Estimated by a model fitted to DFT

formula & case & theory & stabilization energy of the pair in Cu_i(+1) + Mn_i(+2) → Cu_i–Mn_i(+3) [eV] \\
\hline
4H-SiC & complex of interstitial Cu and interstitial Mn & surrogate HSE06 & -0.42 \\